Predictions of a model fitted to DFT for known or invented materials (not calculations):

the (010) InCd<sub>4</sub>O<sub>10</sub>B<sub>3</sub> surface (P-1) (from the bulk band edges) was studied in ML-HSE06, where its valence band maximum below the vacuum level equals 7.64 eV.